Values estimated by a neural network for known or invented materials (not simulated directly).

compound & symmetry & system & functional & remark & result \\
\hline
trigonal CaMg₂N₂(0001)/tetragonal CuInSe₂(101) & - & - & ML-r²SCAN+rVV10 with HSE06 band edges & - & valence band discontinuity ΔEv (positive if higher in CaMg₂N₂) 0.16 eV \\
Ca2LuS3 & P-3m1 & (0001) surface & ML-r²SCAN+rVV10 & - & work function Φ 3.63 eV \\
amorphous Ta37Cu37Y26 oxide & - & - & ML-DFT (r2SCAN) & a learned potential made the glass & energy of formation -2.74 eV/atom \\
SmMgNi & P-62m & - & ML-DFT (r2SCAN) & - & bare plasma frequency ωpl 3.27 eV \\